Q: What does ML-r²SCAN give for Ga1 S6 Sc3 (Cmc2₁, No. 36)?
A: The hole mass is 0.83 mₑ.